According to ML-HSE06 + SOC, Si0.21875Ge0.78125/Si0.25Ge0.75 on Si0.25Ge0.75(001) (remark: this method failed a lab check) has a conduction-band edge of Si₀.₂₅Ge₀.₇₅ above that of Si₀.₂₁₈₇₅Ge₀.₇₈₁₂₅ of -0.03 eV.
According to ML-HSE06 + SOC, GaP₁₋ₓSbₓ (x = 0.6875)/InₓAl₁₋ₓAs (x = 0.6875) (substrate: Si₀.₂₅Ge₀.₇₅(001)) (remark: this method failed a lab check) has a conduction-band edge of In₀.₆₈₇₅Al₀.₃₁₂₅As above that of GaP₀.₃₁₂₅Sb₀.₆₈₇₅ of -0.39 eV.
According to ML-HSE06 + SOC, AlₓGa₁₋ₓAs (x = 0.6875)/InP (substrate: InAs₀.₂₅P₀.₇₅(001)) (remark: this method failed a lab check) has a conduction-band edge of InP above that of Al₀.₆₈₇₅Ga₀.₃₁₂₅As of -0.41 eV.
At the ML-HSE06 + SOC level, In₀.₄₃₇₅Al₀.₅₆₂₅As₀.₃₇₅Sb₀.₆₂₅/AlₓGa₁₋ₓSb (x = 0.1875) (substrate: InP(001)) (remark: this method failed a lab check) shows a conduction-band edge of Al₀.₁₈₇₅Ga₀.₈₁₂₅Sb above that of In₀.₄₃₇₅Al₀.₅₆₂₅As₀.₃₇₅Sb₀.₆₂₅ of 0.04 eV.
At the ML-HSE06 + SOC level, AlAs₀.₁₈₇₅P₀.₀₆₂₅Sb₀.₇₅/AlₓGa₁₋ₓAs (x = 0.9375) (substrate: GaAs(001)) (remark: this method failed a lab check) shows a conduction-band edge of Al₀.₉₃₇₅Ga₀.₀₆₂₅As above that of AlAs₀.₁₈₇₅P₀.₀₆₂₅Sb₀.₇₅ of 0.16 eV.
According to ML-HSE06 + SOC, In0.3125Ga0.6875As0.6875Sb0.3125/InAs0.8125P0.1875 on InAs0.125P0.875(001) (remark: this method failed a lab check) has a conduction-band edge of InAs₀.₈₁₂₅P₀.₁₈₇₅ above that of In₀.₃₁₂₅Ga₀.₆₈₇₅As₀.₆₈₇₅Sb₀.₃₁₂₅ of -0.25 eV.
At the ML-HSE06 + SOC level, InₓAl₁₋ₓP (x = 0.6875)/AlAs (substrate: GaAs(110)) (remark: this method failed a lab check) shows a conduction-band edge of AlAs above that of In₀.₆₈₇₅Al₀.₃₁₂₅P of -0.08 eV.
At the ML-HSE06 + SOC level, Sn₁₋ₓGeₓ (x = 0.78125)/Al₀.₁₂₅Ga₀.₈₇₅P₀.₈₁₂₅Sb₀.₁₈₇₅ (substrate: Si(001)) (remark: this method failed a lab check) shows a conduction-band edge of Al₀.₁₂₅Ga₀.₈₇₅P₀.₈₁₂₅Sb₀.₁₈₇₅ above that of Sn₀.₂₁₈₇₅Ge₀.₇₈₁₂₅ of 0.19 eV.
According to ML-HSE06 + SOC, InₓGa₁₋ₓSb (x = 0.25)/AlAs₁₋ₓSbₓ (x = 0.8125) (substrate: In₀.₃₇₅Al₀.₆₂₅As(001)) (remark: this method failed a lab check) has a conduction-band edge of AlAs₀.₁₈₇₅Sb₀.₈₁₂₅ above that of In₀.₂₅Ga₀.₇₅Sb of 0.08 eV.
At the ML-HSE06 + SOC level, Al0.9375Ga0.0625As0.3125P0.25Sb0.4375/In0.875Al0.125As on InP(001) (remark: this method failed a lab check) shows a conduction-band edge of In₀.₈₇₅Al₀.₁₂₅As above that of Al₀.₉₃₇₅Ga₀.₀₆₂₅As₀.₃₁₂₅P₀.₂₅Sb₀.₄₃₇₅ of -0.72 eV.
According to ML-HSE06 + SOC, ZnS₁₋ₓTeₓ (x = 0.375)/AlAs₁₋ₓPₓ (x = 0.3125) (substrate: GaAs(110)) (remark: this method failed a lab check) has a conduction-band edge of AlAs₀.₆₈₇₅P₀.₃₁₂₅ above that of ZnS₀.₆₂₅Te₀.₃₇₅ of -0.01 eV.
According to ML-HSE06 + SOC, AlₓGa₁₋ₓSb (x = 0.4375)/GaAs₁₋ₓSbₓ (x = 0.1875) (substrate: Al₀.₅Ga₀.₅Sb(001)) (remark: this method failed a lab check) has a conduction-band edge of GaAs₀.₈₁₂₅Sb₀.₁₈₇₅ above that of Al₀.₄₃₇₅Ga₀.₅₆₂₅Sb of -1.05 eV.
At the ML-HSE06 + SOC level, GaAs/In0.4375Al0.0625Ga0.5P on Ge(110) (remark: this method failed a lab check) shows a conduction-band edge of In₀.₄₃₇₅Al₀.₀₆₂₅Ga₀.₅P above that of GaAs of 0.24 eV.
At the ML-HSE06 + SOC level, ZnSe/AlₓGa₁₋ₓAs (x = 0.625) (substrate: GaAs(001)) (remark: this method failed a lab check) shows a conduction-band edge of Al₀.₆₂₅Ga₀.₃₇₅As above that of ZnSe of 0.31 eV.
At the ML-HSE06 + SOC level, GaSb/GaAs₁₋ₓSbₓ (x = 0.8125) (substrate: Zn₀.₁₂₅Cd₀.₈₇₅Se(001)) (remark: this method failed a lab check) shows a conduction-band edge of GaAs₀.₁₈₇₅Sb₀.₈₁₂₅ above that of GaSb of -0.22 eV.
At the ML-HSE06 + SOC level, InₓGa₁₋ₓSb (x = 0.25)/In₀.₅Al₀.₅As₀.₃₁₂₅Sb₀.₆₈₇₅ (substrate: GaSb(001)) (remark: this method failed a lab check) shows a conduction-band edge of In₀.₅Al₀.₅As₀.₃₁₂₅Sb₀.₆₈₇₅ above that of In₀.₂₅Ga₀.₇₅Sb of 0.18 eV.
According to ML-HSE06 + SOC, MgS/Al₀.₂₅Ga₀.₇₅As₀.₇₅Sb₀.₂₅ (substrate: GaAs(001)) (remark: this method failed a lab check) has a conduction-band edge of Al₀.₂₅Ga₀.₇₅As₀.₇₅Sb₀.₂₅ above that of MgS of -0.24 eV.
According to ML-HSE06 + SOC, AlP/Al₀.₁₂₅Ga₀.₈₇₅As₀.₂₅P₀.₅Sb₀.₂₅ (substrate: GaAs(110)) (remark: this method failed a lab check) has a conduction-band edge of Al₀.₁₂₅Ga₀.₈₇₅As₀.₂₅P₀.₅Sb₀.₂₅ above that of AlP of 0.52 eV.
At the ML-HSE06 + SOC level, InAs₁₋ₓPₓ (x = 0.9375)/GaAs₁₋ₓSbₓ (x = 0.625) (substrate: GaSb(001)) (remark: this method failed a lab check) shows a conduction-band edge of GaAs₀.₃₇₅Sb₀.₆₂₅ above that of InAs₀.₀₆₂₅P₀.₉₃₇₅ of 0.07 eV.
According to ML-HSE06 + SOC, In₀.₅₆₂₅Ga₀.₄₃₇₅As₀.₀₆₂₅Sb₀.₉₃₇₅/AlSb (substrate: InP(110)) (remark: this method failed a lab check) has a conduction-band edge of AlSb above that of In₀.₅₆₂₅Ga₀.₄₃₇₅As₀.₀₆₂₅Sb₀.₉₃₇₅ of 0.31 eV.
According to ML-HSE06 + SOC, In₀.₃₇₅Ga₀.₆₂₅As₀.₃₇₅P₀.₆₂₅/AlₓGa₁₋ₓAs (x = 0.25) (substrate: In₀.₃₁₂₅Al₀.₆₈₇₅P(001)) (remark: this method failed a lab check) has a conduction-band edge of Al₀.₂₅Ga₀.₇₅As above that of In₀.₃₇₅Ga₀.₆₂₅As₀.₃₇₅P₀.₆₂₅ of 0.19 eV.
According to ML-HSE06 + SOC, CdS0.9375Se0.0625/In0.5625Al0.4375P on ZnSe(001) (remark: this method failed a lab check) has a conduction-band edge of In₀.₅₆₂₅Al₀.₄₃₇₅P above that of CdS₀.₉₃₇₅Se₀.₀₆₂₅ of 0.90 eV.
At the ML-HSE06 + SOC level, GaAs/GaAs₁₋ₓPₓ (x = 0.5) (substrate: Al₀.₉₃₇₅Ga₀.₀₆₂₅As₀.₃₁₂₅P₀.₆₈₇₅(001)) (remark: this method failed a lab check) shows a conduction-band edge of GaAs₀.₅P₀.₅ above that of GaAs of 0.22 eV.
According to ML-HSE06 + SOC, Ge₁₋ₓSnₓ (x = 0.0625)/In₀.₁₂₅Al₀.₁₈₇₅Ga₀.₆₈₇₅As (substrate: InP(001)) (remark: this method failed a lab check) has a conduction-band edge of In₀.₁₂₅Al₀.₁₈₇₅Ga₀.₆₈₇₅As above that of Ge₀.₉₃₇₅Sn₀.₀₆₂₅ of 0.24 eV.